CuAu(101) on La2O3(0001) (A-type sesquioxide structure) was studied in ML-r2SCAN+rVV10 (remark: this method failed a lab check), where its separation work equals 0.91 J m-2.
Ag(111) on top of LiGaO2(010) was studied in ML-r2SCAN+rVV10 (remark: this method failed a lab check), where its separation work equals 0.91 J m-2.
In(101) on Zr-ended Zr2SnC(0001) (211 MAX structure) was studied in ML-r2SCAN+rVV10 (remark: this method failed a lab check), where its separation work equals 3.03 J m-2.
Within ML-r2SCAN+rVV10, Ru(0001) on top of B-terminated ReB2(0001) (remark: this method failed a lab check) is found to have a separation work of 4.17 J m-2.
CuZn(110) on top of NbC(110) was studied in ML-r2SCAN+rVV10 (remark: this method failed a lab check), where its separation work equals 3.26 J m-2.
Within ML-r2SCAN+rVV10, NiAl(110) on top of HfN(001) (remark: this method failed a lab check) is found to have a separation work of 2.70 J m-2.
Sn(100) on top of Pt2Si(101) was studied in ML-r2SCAN+rVV10 (remark: this method failed a lab check), where its separation work equals 1.93 J m-2.
Within ML-r2SCAN+rVV10, Cu(001) on In2O3(110) (bixbyite structure) (remark: this method failed a lab check) is found to have a separation work of 1.69 J m-2.
Al(111) on top of IrO2(110) was studied in ML-r2SCAN+rVV10 (remark: this method failed a lab check), where its separation work equals 3.70 J m-2.
Cr(110) on top of WSi2(001) was studied in ML-r2SCAN+rVV10 (remark: this method failed a lab check), where its separation work equals 4.22 J m-2.
Within ML-r2SCAN+rVV10, Al(111) on top of TiO2-terminated SrTiO3(001) (remark: this method failed a lab check) is found to have a separation work of 1.32 J m-2.
Ru(0001) on RuB2(110) (ruthenium diboride structure) was studied in ML-r2SCAN+rVV10 (remark: this method failed a lab check), where its separation work equals 4.80 J m-2.
Ag(111) on top of MgWO4(−111) was studied in ML-r2SCAN+rVV10 (remark: this method failed a lab check), where its separation work equals 0.55 J m-2.
Fe(110) on top of Nb-terminated NbB2(0001) was studied in ML-r2SCAN+rVV10 (remark: this method failed a lab check), where its separation work equals 5.21 J m-2.
Within ML-r2SCAN+rVV10, TiAl(101) on CaWO4(001) (scheelite structure) (remark: this method failed a lab check) is found to have a separation work of 1.38 J m-2.
Within ML-r2SCAN+rVV10, CuPd(110) on top of N-terminated MoN(11−20) (remark: this method failed a lab check) is found to have a separation work of 1.82 J m-2.
Ir(001) on top of BaO-terminated BaZrO3(001) was studied in ML-r2SCAN+rVV10 (remark: this method failed a lab check), where its separation work equals 1.26 J m-2.
CuAu(101) on Nb2O5(111) (B-type pentoxide structure) was studied in ML-r2SCAN+rVV10 (remark: this method failed a lab check), where its separation work equals 0.73 J m-2.
Os(0001) on top of NaTaO3(001) was studied in ML-r2SCAN+rVV10 (remark: this method failed a lab check), where its separation work equals 1.28 J m-2.
Within ML-r2SCAN+rVV10, CuAu(101) on top of C54-structured TiSi2(001) (remark: this method failed a lab check) is found to have a separation work of 2.77 J m-2.
Ca(111) on top of MoB2(10−14) was studied in ML-r2SCAN+rVV10 (remark: this method failed a lab check), where its separation work equals 2.61 J m-2.
In(101) on top of Ti-terminated Ti5Si3(0001) was studied in ML-r2SCAN+rVV10 (remark: this method failed a lab check), where its separation work equals 2.29 J m-2.
Cu(001) on top of MoB(112) was studied in ML-r2SCAN+rVV10 (remark: this method failed a lab check), where its separation work equals 3.60 J m-2.
W(110) on top of CaTiO3(100) was studied in ML-r2SCAN+rVV10 (remark: this method failed a lab check), where its separation work equals 1.98 J m-2.
Rh(111) on V-ended SrVO3(001) (cubic perovskite structure) was studied in ML-r2SCAN+rVV10 (remark: this method failed a lab check), where its separation work equals 1.93 J m-2.
Pd(001) on BeO(11−20) (wurtzite structure) was studied in ML-r2SCAN+rVV10 (remark: this method failed a lab check), where its separation work equals 0.91 J m-2.
Au(001) on Y2O3(110) (bixbyite structure) was studied in ML-r2SCAN+rVV10 (remark: this method failed a lab check), where its separation work equals 1.06 J m-2.
Ni(111) on Ti-ended Ti2AlN(0001) (211 MAX structure) was studied in ML-r2SCAN+rVV10 (remark: this method failed a lab check), where its separation work equals 5.62 J m-2.
Within ML-r2SCAN+rVV10, Cu3Au(111) on top of NaTaO3(001) (remark: this method failed a lab check) is found to have a separation work of 0.75 J m-2.
Within ML-r2SCAN+rVV10, Ir(001) on top of MgSiN2(010) (remark: this method failed a lab check) is found to have a separation work of 2.71 J m-2.
Within ML-r2SCAN+rVV10, CoAl(110) on Si2N2O(110) (sinoite structure) (remark: this method failed a lab check) is found to have a separation work of 1.95 J m-2.
Within ML-r2SCAN+rVV10, V(110) on top of MgF2(101) (remark: this method failed a lab check) is found to have a separation work of 0.96 J m-2.